# Values estimated by a neural network for possibly hypothetical materials (not calculations)

Rb8Cd2Te3I6Cl18 (No. 35) / ML-r2SCAN+rVV10 shifted to the HSE06 gap / refractive index at long wavelengths: 2.04
francium vanadium oxide Fr3V3O8 (No. 164) / ML-r2SCAN+U shifted to the HSE06 gap / refractive index at long wavelengths: 1.94
silver zinc yttrium oxide AgZn2YO4 (No. 121) / ML-r2SCAN shifted to the HSE06 gap / refractive index at long wavelengths: 2.01
C8Na10N8O2 (No. 14) / ML-r2SCAN+rVV10 shifted to the HSE06 gap / refractive index at long wavelengths: 1.67
Li13H9FN2O4 (No. 4) / ML-r2SCAN+rVV10 shifted to the HSE06 gap / refractive index at long wavelengths: 1.559
Cs2HF (No. 166) / ML-r2SCAN+rVV10 shifted to the HSE06 gap / refractive index at long wavelengths: 1.62
Cs2Na3IO6 (No. 2) / ML-r2SCAN shifted to the HSE06 gap / refractive index at long wavelengths: 1.72
potassium tin phosphide KSnP (No. 186) / ML-r2SCAN+rVV10 shifted to the HSE06 gap / refractive index at long wavelengths: 2.87